# Learned estimates of DFT results for materials that may not exist (not calculations)

NbZn3 on O-terminated diamond(001) by ML-r2SCAN with HSE06 band edges (remark: this method failed a lab check) -> φ$_{Bn}$ 3.28 eV
TaNi$_2$/SiGe(110) Schottky junction by ML-r2SCAN with HSE06 band edges (remark: this method failed a lab check) -> φ$_{Bn}$ 0.65 eV
IrTe$_2$/Si(111) Schottky junction by ML-r2SCAN with HSE06 band edges (remark: this method failed a lab check) -> φ$_{Bn}$ 0.56 eV
Er$_5$Ga$_3$/H-terminated diamond(111) Schottky junction by ML-r2SCAN with HSE06 band edges (remark: this method failed a lab check; 4f levels left out) -> φ$_{Bn}$ 3.75 eV
Y$_3$Si$_5$/BP(001) Schottky junction by ML-r2SCAN with HSE06 band edges (remark: this method failed a lab check) -> φ$_{Bn}$ 0.98 eV
ErZn$_{12}$/Cd$_2$SeTe(001) Schottky junction by ML-r2SCAN with HSE06 band edges (remark: this method failed a lab check; 4f levels left out) -> φ$_{Bn}$ -0.11 eV
YPd$_3$/AlGaN$_2$(0001) Schottky junction by ML-r2SCAN with HSE06 band edges (remark: this method failed a lab check) -> φ$_{Bn}$ 1.95 eV
Nb$_3$In/4H-SiC(000$\bar{1}$) Schottky junction by ML-r2SCAN with HSE06 band edges (remark: this method failed a lab check) -> φ$_{Bn}$ 1.76 eV